# Predictions of a model fitted to DFT for known or invented materials

Sr2YVO6 (space group P21/c, monoclinic), silicon atom occupying a vanadium lattice site (Si_V) / ML-r²SCAN with HSE06 band edges (remark: further charges may be stable) / acceptor level (0/-) above Ev 1.08 eV
amorphous Al70Ti25Si5 oxide / ML-r²SCAN+rVV10 (remark: a learned potential made the glass) / Young's modulus (Y) 147 GPa
a-Y-Zr-O-N (cation ratio Y:Zr = 57:43, N/(N+O) = 0.34) / ML-r²SCAN with HSE06's shift (remark: a learned potential made the glass; this method failed a lab check) / predicted E_Tauc 3.37 eV
In0.5Ga0.5As0.9375Sb0.0625/In0.375Al0.625As0.5Sb0.5 grown on In0.8125Al0.1875As(001) / ML-HSE06 + spin-orbit coupling (remark: this method failed a lab check) / conduction-band edge of In0.375Al0.625As0.5Sb0.5 above that of In0.5Ga0.5As0.9375Sb0.0625 0.96 eV
Ra3MgTa2O9 (space group P21/m, monoclinic) / ML-r²SCANh / static dielectric constant ε0 27.5
a-Al–Te–Se–S (24 at.% Al, 24 at.% Te, 21 at.% Se and 31 at.% S) / ML-r²SCAN with HSE06's shift (remark: a learned potential made the glass; this method failed a lab check) / predicted E_Tauc 1.01 eV
Ca6NbO8 (space group Fm-3m, cubic) / ML-hybrid DFT (HSE06) / high-frequency dielectric constant ε∞ 3.46
ScHf2Mn (space group I4/mmm) / ML-DFT (r2SCAN) / bulk elastic modulus 82 GPa